Estimated by a model fitted to DFT

At the ML-r2SCAN+rVV10 level, TbAs (100) on a NbIr (101) substrate shows a separation work of 2.49 J m-2.